ML estimates for materials that may not exist (not first-principles results)

Formula  Space group  Functional  Remark  Result
ML BiOBr in contact with NiAl(110)  -  ML-r2SCAN+rVV10  -  work of adhesion W_adh for rigid separation 0.28 J/m^2
V3Si2SbO8F4  P-1  ML-hybrid DFT (HSE06)  -  high-frequency dielectric constant ε_∞ 3.51
Ge0.1As0.26Se0.64 glass  -  an ML model of a learned potential  -  mass density 4.11 g/cm^3
Pm-3m RuAl(100) on R-3c ScBO3(10-14), fit 2  -  ML-r2SCAN+rVV10 with HSE06 band edges  this method failed a lab check  Schottky barrier height for electrons 2.09 eV
Sr4PtTa  C2/c, No. 15  ML-DFT (r2SCAN)  -  ΔH_f -0.18 eV/atom
TaSiOxNy glass (Ta:Si = 91:9, O:N = 81:19)  -  ML-r2SCAN+rVV10  a learned potential made the glass  mass density 7.65 g/cm^3
KSc2O2F11  C2  ML-hybrid DFT (HSE06)  -  predicted band gap E_g 4.05 eV
Yb2Ta3Te2Se15  C2/m, No. 12  ML-rev-vdW-DF2  -  ΔH_f -0.68 eV/atom
Cu(110) (Fm-3m)/SrF2(111) (Fm-3m)  -  ML-r2SCAN+rVV10  this method failed a lab check  work of separation (WoS) 0.60 J/m^2
HfSn on AlAs(001)  -  ML-DFT (r2SCAN)  -  interfacial energy per unit area (γ_int) 0.55 J/m^2
ZnBe7O8  P3m1, No. 156  ML-DD-RSH-CAM with spin-orbit coupling  -  predicted band gap E_g 9.13 eV
ZnV2Si4O12  C2, No. 5  ML-hybrid DFT (HSE06)  -  predicted band gap E_g 3.21 eV
As4SnS7  P-3m1, No. 164  ML-HSE06+D3  -  ΔH_f -0.12 eV/atom
Ba2La3Sb3O14  R-3m  ML-DFT (r2SCAN)  without LO-TO splitting  ω_max(Γ) 736 cm⁻¹
ordered Rb0.5Na0.5PbAs  P3m1, No. 156  ML-r2SCAN+rVV10  -  ΔH_f -0.41 eV/atom
crystalline W3OsC4 on amorphous HfO2 with 2 O/nm² between them  -  ML-DFT (r2SCAN)  a learned potential made the glass; this method failed a lab check  effective metal work function 4.87 eV